Surrogate-model predictions

We ran ML-estimated r2SCAN+rVV10 on Ti2O3 (0001) on Li3Sb (111) (remark: this method failed a lab check: work of separation) and found that its work of separation is 0.81 J/m^2.